Approximate values from a learned model for known or invented materials (not simulated directly):

compound	space group	case	theory	remark	result
Ba2Sr2BeO5	No. 63	Si atom occupying a Sr lattice site	ML-DD-RSH-CAM	further charges may be stable	transition level ε(1+/0) measured from the VBM 4.7 eV
amorphous Sn52Hf25Ag23 oxide	-	-	ML-r2SCAN+rVV10	a learned potential made the glass	mass per unit volume 7.6 g/cm³
interface between Ag3Sr and a-HfSiO4	-	-	ML-r2SCAN meta-GGA	a learned potential made the glass	work of adhesion Wad for rigid separation 1.6 J/m²
SnP2N4	No. 35	interstitial P	ML-DD-RSH-CAM	further charges may be stable	transition level ε(1+/0) measured from the VBM 2.4 eV
LiMgCsSe3	No. 122	-	ML-r2SCAN+rVV10	-	bulk modulus B0 24 GPa
Ti2Rh9Zn	No. 123	(102) facet	ML-r2SCAN meta-GGA	-	E_surf 2.3 J/m²
Ca2TiO(AsO4)2	No. 9	-	ML-HSE06 hybrid DFT	-	estimated band gap 4.6 eV
amorphous Si85Mg15 oxynitride with 73% N	-	-	ML-r2SCAN with HSE06's shift	a learned potential made the glass; this method failed a lab check	estimated Tauc gap 4.8 eV
Pd3CuGa	No. 65	-	ML-r2SCAN meta-GGA	-	shear modulus 52 GPa
a-Hf0.46Si0.21Al0.17Lu0.16O1.83	-	-	ML-r2SCAN+rVV10	a learned potential made the glass	ΔE_form -3.5 eV/atom
NiB(111) deposited on Bi2In4S9(001)	-	-	ML-r2SCAN+rVV10	this method failed a lab check	separation work 1.1 J/m²
ZnS/Al0.75In0.25P heterostructure, coherently strained to (001)-oriented GaAs	-	-	ML-HSE06 + SOC	this method failed a lab check	valence band offset Ev(first layer) − Ev(second layer) -0.6 eV
SrHfO3/LaY0.75Al0.25O3 heterostructure, coherently strained to (001)-oriented LaGaO3	-	-	an ML model of a dielectric-dependent hybrid + SOC	this method failed a lab check	conduction band offset Ec(second layer) − Ec(first layer) 0.9 eV
Li(100) deposited on PbBrF(001)	-	-	ML-r2SCAN+rVV10	this method failed a lab check	separation work 0.6 J/m²
Pb(110) deposited on In2O3(100)	-	-	ML-r2SCAN+rVV10	this method failed a lab check	separation work 1.6 J/m²
K7Co7O16	No. 81	-	ML-r2SCAN+U	-	formation energy from the elements -1.3 eV/atom
ordered Na0.5Rb0.5S	No. 62	-	ML-r2SCAN+rVV10	-	electron band mass 0.7 m_0
CePrCl5	No. 11	-	ML-HSE06 hybrid DFT	4f levels left out	estimated band gap 1.0 eV
In0.125Ga0.875As/Al0.3125Ga0.6875As on AlAs(001)	-	-	ML-HSE06 + SOC	this method failed a lab check	conduction band offset Ec(second layer) − Ec(first layer) 0.4 eV
AuSn(10-10)/Ca3PN(110)	-	-	ML-r2SCAN+rVV10 with HSE06 band edges	this method failed a lab check	electron barrier height 1.3 eV
AgAlP2Se6 (2L)	-	-	ML-r2SCAN+rVV10	this method failed a lab check	interfacial work of separation 0.26 J/m²
SrTe2F10	No. 15	-	ML-r2SCAN+rVV10	-	hole effective mass 5 m_0
MgPdAl	Imma	Pd migration by the vacancy mechanism, path: the easiest	ML-r2SCAN on a learned potential's paths	-	activation barrier for hopping 1.6 eV
a-Ti0.54Ge0.25Bi0.21O1.89	-	-	ML-r2SCAN meta-GGA	a learned potential made the glass	zero-frequency dielectric constant 21
TiCo3B2	P6/mmm	(11-21) surface	ML-r2SCAN meta-GGA	-	WF 4.8 eV
Tb2Zn13Fe4Ag8	No. 139	-	ML-r2SCAN meta-GGA	-	plasma frequency ωp 3.4 eV
SiO2/HfO2 (amorphous, oxide dipole layer with Li/Mg = 75/25)	-	-	ML-r2SCAN meta-GGA	a learned potential made the glass; this method failed a lab check; the HfO2 is largely crystalline	ΔVth -0.75 V
Ca6Au3N	P21/c	(100) surface	ML-r2SCAN meta-GGA	-	E_surf 0.7 J/m²
CdTe/CdS0.1875Se0.0625Te0.75 on CdTe(001)	-	-	ML-HSE06 + SOC	this method failed a lab check	valence band offset Ev(first layer) − Ev(second layer) 0.1 eV
Ti5Ni4P4	No. 87	-	ML-r2SCAN meta-GGA	-	ρ(300 K) 60 μΩ·cm
InW4O4	No. 166	(0001) facet	ML-GGA-PBEsol	-	WF 5.0 eV
Mg3P11	Cm	-	ML-HSE06 hybrid DFT	-	estimated band gap 1.0 eV